ML estimates for materials that may not exist (not simulated directly)

crystal, functional, remark, ideal work of separation [J/m2]
I4̄2d silica(110) covered by I4₁/a SrZnF₄(001), ML-r²SCAN+rVV10, this method failed a lab check, 2.10
"Pm-3m CsHgF3(100) on Fm-3m Mg2Sn(110), fit 2", ML-r²SCAN+rVV10, this method failed a lab check, 2.98
R3̄m RbSmO₂(0001) covered by Aem2 Bi₂TeO₅(100), ML-r²SCAN+rVV10, this method failed a lab check, 0.31
Fm3̄m strontium oxide (100) covered by P6̄m2 tungsten carbide (101̄0), ML-r²SCAN+rVV10, this method failed a lab check, 0.70
"Fm3̄m potassium telluride (110) covered by Fm3̄m magnesium oxide (100), fit 3", ML-r²SCAN+rVV10, this method failed a lab check, 0.28
P6₃mc aluminum nitride (101̄0) covered by Fm3̄m rhodium(111), ML-r²SCAN+rVV10, this method failed a lab check, 2.67
R3̄c Zr₃O(0001) covered by Fm3̄m Co₂MnSi(111), ML-r²SCAN+rVV10, this method failed a lab check, 4.75
P4/nmm LaOCl(001) on Pn-3m SiC2N4(110), ML-r²SCAN+rVV10, this method failed a lab check, 0.21